Surrogate-model predictions

Within ML-estimated r2SCAN+rVV10, a L12 HfIr3 (100)/cubic TmAu (110) stack is found to have an interface separation energy of 4.25 J m⁻². a monoclinic ScTaO4 (110)/cubic C (110) stack was studied in ML-estimated r2SCAN+rVV10, where its interface separation energy equals 1.42 J m⁻². Within ML-estimated r2SCAN+rVV10, a rutile RuO2 (101)/cubic LaCd (100) stack is found to have an interface separation energy of 4.94 J m⁻². Within ML-estimated r2SCAN+rVV10, an orthorhombic ScGe2 (010)/cubic YB12 (111) stack is found to have an interface separation energy of 3.56 J m⁻². Within ML-estimated r2SCAN+rVV10, I4/mmm KrF2(101) on P3221 SiO2(10-10) is found to have an interface separation energy of 1.79 J m⁻². Within ML-estimated r2SCAN+rVV10, layered boron nitride-type BN (0001) with a CuPd (110) overlayer (remark: this method failed its lab check) is found to have a work of interfacial separation per unit area of 0.53 J m⁻². a tetragonal Ni2B (110)/tetragonal Co2B (110) stack was studied in ML-estimated r2SCAN+rVV10, where its interface separation energy equals 6.6 J m⁻². Li(110) on SiO2(110) (rutile structure) was studied in ML-estimated r2SCAN+rVV10 (remark: this method failed a lab check: a work of adhesion's change between two substrates), where its work of interfacial separation per unit area equals 1.58 J m⁻². Within ML-estimated r2SCAN+rVV10, a cubic NaBr (100)/rhombohedral Ba2NF (10-14) stack is found to have an interface separation energy of 0.55 J m⁻². Cmcm YGe(001) on P63/mmc K3Sb(0001) was studied in ML-estimated r2SCAN+rVV10 (remark: this method failed a lab check: work of separation), where its interface separation energy equals 0.73 J m⁻². an α-V2C (110)/cubic RbH (110) stack was studied in ML-estimated r2SCAN+rVV10 (remark: this method failed a lab check: work of separation), where its interface separation energy equals 1.23 J m⁻². R-3c Zr3O(10-11) on Cmcm CaTi2O4(001) was studied in ML-estimated r2SCAN+rVV10, where its interface separation energy equals 2.57 J m⁻². a hexagonal LaGa2 (0001)/WC-type MoP (10-10) stack was studied in ML-estimated r2SCAN+rVV10, where its interface separation energy equals 3.16 J m⁻². P42/mnm GeO2(100) on C2/m Sc2Si2O7(110) was studied in ML-estimated r2SCAN+rVV10, where its interface separation energy equals 0.43 J m⁻². Within ML-estimated r2SCAN+rVV10, a γ′-Cu3Al (100)/hexagonal Be (10-11) stack is found to have an interface separation energy of 3.06 J m⁻². a cubic MgAu (110)/anti-ThCr2Si2-type La2BiO2 (101) stack was studied in ML-estimated r2SCAN+rVV10, where its interface separation energy equals 1.26 J m⁻². Within ML-estimated r2SCAN+rVV10, a ferroelectric orthorhombic ZrO2 (100)/rhombohedral MgPdF6 (01-12) stack is found to have an interface separation energy of 1.24 J m⁻². WO3 (−101) with an Al (001) overlayer was studied in ML-estimated r2SCAN+rVV10 (remark: this method failed a lab check: a work of adhesion's change between two substrates), where its work of interfacial separation per unit area equals 1.19 J m⁻². Within ML-estimated r2SCAN+rVV10, a cubic Rb2SnCl6 (111)/hexagonal MoTe2 (0001) stack is found to have an interface separation energy of 0.25 J m⁻². Within ML-estimated r2SCAN+rVV10, a fcc Cu (110)/orthorhombic SrSn (010) stack is found to have an interface separation energy of 1.55 J m⁻². a L12 ThRh3 (111)/cubic TbHg (110) stack was studied in ML-estimated r2SCAN+rVV10, where its interface separation energy equals 3.11 J m⁻². Within ML-estimated r2SCAN+rVV10, a cubic SrF2 (111)/orthorhombic SnS (100) stack is found to have an interface separation energy of 0.26 J m⁻². a cubic FeCo (110)/orthorhombic YGe (010) stack was studied in ML-estimated r2SCAN+rVV10, where its interface separation energy equals 3.14 J m⁻². Within ML-estimated r2SCAN+rVV10, a hexagonal AuSn (10-10)/fcc Au (110) stack is found to have an interface separation energy of 1.68 J m⁻².